Surrogate-model predictions

{"formula": "DyH2(111) (Fm-3m)/FeP2(010) (Pnnm) interface", "xc": "estimated r2SCAN+rVV10", "remark": "this method failed a lab check: work of separation", "work of separation [J/m2]": 2.03}